Compound & Symmetry & Theory & Result \\
\hline
triclinic MnSb₂F₁₂ & P1̄ & ML-r²SCAN+U+rVV10 & density 4.4 g/cm3 \\
Yb2BiFeO6 & P21/c & ML-hybrid DFT (HSE06) & sub-bandgap reflectance 0.15 \\
monoclinic intermetallic Y₄ZrGa₂Ag & P2₁/m & ML-DFT (r2SCAN) & R_min at the reflectivity dip 43 % \\
orthorhombic intermetallic Zr₄Co₃Ca & Pmm2 & ML-DFT (r2SCAN) & electronic density of states at the Fermi level N(EF) 0.7 per eV per atom \\